Task: estimate the ML-r2SCAN+rVV10 result for ScAl2In2 (space group P-3m1).
Answer: shear modulus μ 26 GPa

Task: estimate the ML-r2SCAN+U result for GeMoO4 (space group P21/c).
Answer: shear modulus μ 125 GPa